BaGe4O9 in P321, Sb_Ge defect
functional: ML-r2SCAN with HSE06 band edges
remark: further charges may be stable
E(0/+) - E_VBM: 4.2 eV

HfSe3(001) [P21/m]/LaAlO3(11-20) [R-3c]
functional: ML-r2SCAN+rVV10
remark: this method failed a lab check
work of separation: 0.4 J m⁻²

Pt3Sn(111) bonded to Zr-terminated SrZrO3(101)
functional: ML-r2SCAN+rVV10 with HSE06 band edges
electron barrier height: 2.6 eV

glassy silicon scandium oxide (Si0.57Sc0.43O1.785)
functional: ML-HSE06
remark: a learned potential made the glass
estimated bandgap energy with band tails included: 5.6 eV